ML-r²SCAN+rVV10 with HSE06 band edges predicts that F-43m BP(110) on P63/mmc WSe2(0001) has a barrier height for holes going from BP to WSe2 of -0.75 eV.

ML-r²SCAN on a learned potential's paths predicts that zinc hopping between interstitial positions in tetragonal ZnNb2Ta (P4mm) (path: the easiest) has a migration barrier of 0.13 eV.

ML-r²SCAN predicts that Y13Hf16C30 (Fdd2) has a shear modulus G of 120 GPa.

ML-r²SCAN gives Al2O3-SiO2-Ta2O5 glass (molar ratio 27.1:49.6:23.3) (remark: a learned potential made the glass) an estimated band gap including tail states of 3.76 eV.

ML-r²SCAN with hybrid band edges gives amorphous Ta0.9Sm0.1O2.4 on 4H-SiC (remark: a learned potential made the glass; this method failed a lab check; 4f levels left out) a barrier height for electrons going from 4H-SiC to Ta0.9Sm0.1O2.4 of 0.35 eV.

ML-r²SCAN gives trigonal Hf6C2N5 (P31m) a bulk modulus B of 243 GPa.

ML-r²SCAN gives amorphous In50Zn42Pb8 oxide (remark: a learned potential made the glass) a static k value of 15.6.

an ML model of a dielectric-dependent hybrid+SOC predicts that the LaScO3/Sr0.5Pb0.5Hf0.5Ti0.5O3 heterojunction on a (001) SrTiO3 substrate (remark: this method failed a lab check) has a barrier height for holes going from LaScO3 to Sr0.5Pb0.5Hf0.5Ti0.5O3 of -0.87 eV.

ML-r²SCAN+rVV10 with HSE06 band edges gives monolayer ZrS3 on Zn(0001) (remark: this method failed a lab check) an electron injection barrier of 0.09 eV.

ML-r²SCAN+rVV10 gives trigonal ReAgRbCl6 (P-31c) a mh* of 10.2 m₀.

ML-r²SCAN predicts that the (011) surface of kieserite-type ZnSeO4·H2O has a γ_surf of 0.37 J/m².

ML-r²SCAN with HSE06 band edges predicts that a H(i) center in orthorhombic NbAg3Se2S2 (Cmm2) (remark: further charges may be stable) has a (+1/0) charge transition level above the VBM of 1.02 eV.

ML-r²SCAN gives HfFeSb (P-62m) an intrinsic resistivity at 300 K of 124 uOhm cm.

ML-r²SCAN predicts that La4Rh3Si (Pmm2) has an ωp of 2.90 eV.

ML-r²SCAN predicts that the (102) surface of tetragonal ZnHgSi2As4 (I-4) has a γ_surf of 0.62 J/m².

ML-r²SCAN gives orthorhombic UK2Sb2O9 (Pmmn) a mh* of 3.15 m₀.

ML-r²SCAN predicts that ScWMoB6 (Pbam) has a shear modulus G of 223 GPa.

ML-r²SCAN+rVV10 with HSE06 band edges predicts that tetragonal AgGaS2(101) deposited on tetragonal SnO2(101) has a barrier height for holes going from AgGaS2 to SnO2 of 2.16 eV.

an ML model of a dielectric-dependent hybrid+SOC predicts that SrGeO3/PbTi0.75Ge0.25O3 on LaGa0.75Sc0.25O3(001) (remark: this method failed a lab check) has a barrier height for holes going from SrGeO3 to PbTi0.75Ge0.25O3 of -1.03 eV.

ML-r²SCAN with hybrid band edges predicts that a-Gd0.8Ti0.2O1.6 on 1L-MoTe2 (remark: a learned potential made the glass; this method failed a lab check) has a barrier height for electrons going from MoTe2 to Gd0.8Ti0.2O1.6 of 2.53 eV.

ML-r²SCAN, averaged at 300 K, over all directions gives triclinic Ag6In2TiGeO10 (P1) a direction-averaged hole mass of 2.48 m₀.

ML-r²SCAN+rVV10 gives the (100) surface of orthorhombic BiSbSe3 (Pnma) a γ_surf of 0.25 J/m².

ML-r²SCAN gives orthorhombic Ga4PdMg (Cmcm) an ωp of 5.83 eV.

ML-r²SCAN gives the (012) surface of monoclinic YSiSe3 (P21/c) a r²SCAN adsorption energy of OOH of 3.07 eV.